Fd-3m C(110) on Cc BiScO3(010) | ML-r2SCAN+rVV10 with HSE06 band edges | valence offset (film less substrate): 0.97 eV
cubic NaF (100) on an orthorhombic LiB₃O₅ (100) substrate | ML-r2SCAN+rVV10 with HSE06 band edges | valence offset (film less substrate): -0.55 eV
tetragonal KN₃ (001) on a tetragonal BaTiO₃ (100) substrate | ML-r2SCAN+rVV10 with HSE06 band edges | valence offset (film less substrate): 0.54 eV
brownmillerite Ba₂In₂O₅ (100) on a rhombohedral Sr₂NI (101̄4) substrate | ML-r2SCAN+rVV10 with HSE06 band edges | valence offset (film less substrate): -0.31 eV
cubic GaSb (110) on a cubic CsPbCl₃ (110) substrate | ML-r2SCAN+rVV10 with HSE06 band edges | valence offset (film less substrate): 1.31 eV
Fm-3m NaBr(100) on P21/c Ba2TiO4(001) | ML-r2SCAN+rVV10 with HSE06 band edges | valence offset (film less substrate): -0.23 eV
cubic ScPdSb (100) on an α-Li₃N (101̄0) substrate | ML-r2SCAN+rVV10 with HSE06 band edges | valence offset (film less substrate): 1.29 eV
spinel ZnCr₂O₄ (100) on a cubic InP (110) substrate, fit 2 | ML-r2SCAN+rVV10 with HSE06 band edges | valence offset (film less substrate): -1.36 eV
cubic C (110) on a tetragonal ThOSe (001) substrate | ML-r2SCAN+rVV10 with HSE06 band edges | valence offset (film less substrate): -0.16 eV
aragonite-type LaBO₃ (011) on a cubic SrTiO₃ (100) substrate | ML-r2SCAN+rVV10 with HSE06 band edges | valence offset (film less substrate): -0.47 eV
tetragonal ZrO₂ (100) on an antifluorite Li₂O (111) substrate, fit 2 | ML-r2SCAN+rVV10 with HSE06 band edges | valence offset (film less substrate): -0.41 eV
P42/mnm GeO2(100) on F-43m GaAs(100), fit 2 | ML-r2SCAN+rVV10 with HSE06 band edges | valence offset (film less substrate): -3.50 eV